Machine-learning estimates for known or invented materials.

- NiCrB glass (atomic ratio Ni:Cr:B = 59:18:23): ML-DFT-r2SCAN (remark: a learned potential made the glass) density 7.77 g/cm³
- amorphous NbGaTe (atomic ratio Nb:Ga:Te = 28:10:62): ML-r²SCAN+rVV10 (remark: a learned potential made the glass) density 5.71 g/cm³
- CaCo2Ge2 in C2/m: ML-DFT-HSE06 predicted Eg 0.00 eV
- amorphous Hf–La–Ti–O–N (18.8 at.% Hf, 14.4 at.% La, 6.8 at.% Ti, 34.2 at.% O and 25.8 at.% N): ML-r²SCAN+rVV10 (remark: a learned potential made the glass) energy of formation -2.80 eV/atom
- In2Al3P3S3 in Pmm2: ML-r²SCAN+rVV10 predicted Eg 1.91 eV
- monolayer GaTe on NbN(100): ML-r²SCAN+rVV10 Wad (unrelaxed) 0.86 J m⁻²
- film of a-Hf0.5Si0.5O1.45N0.36 on GaAs: ML-r²SCAN with hybrid band edges (remark: a learned potential made the glass; this method failed a lab check) electron injection barrier 2.38 eV
- amorphous Ti27Al7.6O65.4: ML-r²SCAN+rVV10 (remark: a learned potential made the glass) energy of formation -3.28 eV/atom
- BaCaTi10O22 in P-3m1: ML-r²SCAN+U modulus of rigidity (G) 60 GPa
- MnCo3ReSi2B4 in R3m: ML-DFT-PBEsol bulk elastic modulus 265 GPa
- polar orthorhombic zirconium dioxide, Nb substituting for Zr: ML-r²SCAN with HSE06 band edges (remark: further charges may be stable) trap level Et − Ev (0/-) 4.25 eV
- Er2ReSn15C5 in R-3m, neutral Sn vacancy, Sn-rich: ML-DFT-r2SCAN formation energy 0.71 eV
- Sc2Ge2Te5PbSe in Cm: ML-HSEsol static k value 56.8
- Cu3Au(111) contact to 1L WSSe (S side down): ML-r²SCAN+rVV10 Wad (unrelaxed) 0.72 J m⁻²
- Au(001) on BAs(110) (zinc blende structure): ML-r²SCAN+rVV10 (remark: this method failed a lab check) interfacial work of separation 1.69 J m⁻²
- SrW3O(CO4)3 in P2_1/m: ML-r²SCAN+U hole effective mass 3.5 m_e
- amorphous Si24.4Ti6.6Ta2O67: an ML model of a learned potential density 2.68 g/cm³
- BP(001) with an ErGa3 overlayer: ML-DFT-r2SCAN interfacial energy 0.76 J m⁻²
- amorphous In16.8Zn15.1Ga11.2O57: ML-r²SCAN+rVV10 (remark: a learned potential made the glass) modulus of elasticity 103 GPa
- CuInSnS4 in I-4: ML-r²SCAN+rVV10 lattice contribution to the thermal conductivity at room temperature (directional average, single isotope per element, r2SCAN + BTE) 6.9 W/m-K
- crystalline Ta3HfC4 gate electrode on a-HfO2: ML-DFT-r2SCAN (remark: a learned potential made the glass; this method failed a lab check) effective work function 3.88 eV
- EuSi2 on Si(110), with segregated Zn: ML-DFT-r2SCAN interfacial energy 1.01 J m⁻²
- Zr3Fe4Al in Im-3m: ML-DFT-PBEsol modulus of rigidity (G) 83 GPa
- amorphous Al–Hf–Si–O–N (25.5 at.% Al, 10.4 at.% Hf, 2.7 at.% Si, 55.3 at.% O and 6.1 at.% N): ML-r²SCAN with HSE06's shift (remark: a learned potential made the glass; this method failed a lab check) predicted E_Tauc 5.07 eV
- BaTe(100)/BiFeO3(11-20) interface: ML-r²SCAN+rVV10 (remark: this method failed a lab check) interfacial work of separation 0.89 J m⁻²
- MgSrBaO4(101) surface in Imma, from the bulk band edges: ML-DFT-HSE06 valence band maximum below the vacuum level 3.95 eV
- Ba24Sr11ScO36 in Pmm2: ML-DFT-r2SCAN (remark: without LO-TO splitting) highest-frequency Γ mode without LO–TO splitting 456 1/cm
- Sn in I41/amd, dilute Ni solute: ML-DFT-r2SCAN E_sol relative to the pure solute element 0.56 eV
- PdInSb in P4_2/mmc: ML-DFT-r2SCAN ΔHf -0.39 eV/atom
- RbI(110)/ZnO(11-20) interface: ML-r²SCAN+rVV10 (remark: this method failed a lab check) interfacial work of separation 0.46 J m⁻²
- Sr3Cr2O8(001) surface in P1, from the bulk band edges: ML-DFT-r2SCAN valence band maximum below the vacuum level 2.90 eV
- junction between In0.5Al0.125Ga0.375Sb and Ga0.875In0.125Sb, coherently strained to (001)-oriented GaSb: ML-HSE06 + SOC (remark: this method failed a lab check) conduction band offset (In0.125Ga0.875Sb relative to In0.5Al0.125Ga0.375Sb) -0.09 eV